- Al5As3S3 (space group I212121): ML-G0W0 with spin-orbit coupling predicted VBM–CBM gap 2.84 eV
- K2CuH2F8 (space group P21/c): ML-r2SCAN high-frequency dielectric constant 2.40
- RbNiPaSe3 (space group Cmcm), missing nickel atom: ML-r²SCAN with HSE06 band edges (remark: further charges may be stable) (0/−) charge transition level above the VBM 0.42 eV
- amorphous 42Ta2O5–42Ga2O3–16Y2O3 (mol%): ML-r²SCAN with HSE06's shift (remark: a learned potential made the glass; this method failed a lab check) predicted optical band gap (Tauc) 4.92 eV
- K2YF5 (1 1 0) (space group C2/m): ML-r²SCAN+rVV10 VBM depth below vacuum 7.33 eV
- Fddd TiSi2(111) on R-3m RbErS2(10-14), fit 3: ML-r²SCAN+rVV10 with HSE06 band edges (remark: this method failed a lab check; 4f levels left out) Φ_Bn 1.10 eV
- Zn2Zr2Se6 (10-14) (space group R-3), from the bulk band edges: ML-HSE06 VBM depth below vacuum 6.14 eV
- Ag2MoO4 (space group Cm), molybdenum-site antimony: ML-r²SCAN with HSE06 band edges (remark: further charges may be stable) (0/−) charge transition level above the VBM 0.96 eV
- TbIrC (space group P42/mmc): ML-r2SCAN plasma energy ħω_p 4.82 eV
- HfSn2S4 (space group Pnma), missing sulfur atom, at the allowed chemical potentials that minimize its formation energy: ML-r²SCAN with HSE06 band edges (remark: further charges may be stable) formation energy with the Fermi level at midgap 1.49 eV
- InSnTaO6 (space group P42nm): ML-r2SCAN direction-averaged phonon thermal conductivity of the isotopically pure crystal at room temperature from the Boltzmann transport equation with r2SCAN 17.3 W m⁻¹ K⁻¹
- La/a-ZrO2 interface, with 2 interfacial O atoms per nm²: ML-r2SCAN (remark: a learned potential made the glass) work of separation with slabs frozen at the interface geometry 4.27 J/m^2
- RbTl2SbBr6 (space group R3): ML-r²SCAN+rVV10 hole effective mass 3.18 m0
- I-42m Cu2ZnGeS4(110) on I4/mmm Ba2ZnN2(101), fit 3: ML-r²SCAN+rVV10 (remark: this method failed a lab check) separation work 1.07 J/m^2
- Sr6Ti2Fe2Se13 (space group P-1): ML-r²SCAN+U modulus of rigidity (G) 19.9 GPa
- Ga5PN4 (0 1 1) (space group Pmma): ML-r2SCAN surface energy σ 1.28 J/m^2
- Zr2Au2SbP (space group P3m1): ML-HSE06 predicted VBM–CBM gap 0.00 eV
- Zr2GeO6 (space group I41/a): ML-r²SCAN and HSE06 static k value 18.7
- Zr6IrPd (space group I4/mmm), neutral missing iridium atom, Ir-rich growth conditions: ML-r2SCAN ΔE_f 2.97 eV
- InN (space group P63mc), nitrogen-site oxygen: ML-HSE06 (remark: further charges may be stable) (+/0) charge transition level above the VBM 0.65 eV
- cubic ZnSe2(100) on top of spinel Co3O4(100): ML-r²SCAN+rVV10 with HSE06 band edges valence-band edge of ZnSe2 above that of Co3O4 1.54 eV
- Y5SbAs4 (space group I4/m), (310) surface: ML-RPBE Cl adsorption energy (RPBE) -1.07 eV
- Ba4Sr9O16 (space group I4/mmm): ML-r2SCAN modulus of rigidity (G) 43.5 GPa
- KTlI4 (space group I41/a): ML-r2SCAN ε_elec from r2SCAN 4.56
- Ca2La10Eu24Ga9Co3 (space group P63mc): ML-r2SCAN predicted VBM–CBM gap 0.00 eV
- N2H4·H2O (space group P3121): ML-r2SCAN static k value 4.55
- pyroxene-type BiGaO3(100) on top of cubic BaS(100): ML-r²SCAN+rVV10 with HSE06 band edges valence-band edge of BiGaO3 above that of BaS -0.71 eV
- Ta2B/Si(111) interface: ML-r2SCAN areal energy density of the interface 1.19 J/m^2
- AgNa2AsS4 (space group Fmmm): ML-GW (G₀W₀@HSE06) predicted VBM–CBM gap 2.81 eV
- La4RhPt3 (0 0 1) (space group Pmm2): ML-r²SCAN+rVV10 E_vac − E_F 2.61 eV
- Y6Ge2SbTe3 (space group C2/m): ML-r²SCAN+rVV10 bulk modulus B 66 GPa
- Cu3ZrO4 (space group C2/c): ML-HSE06 high-frequency dielectric constant 5.12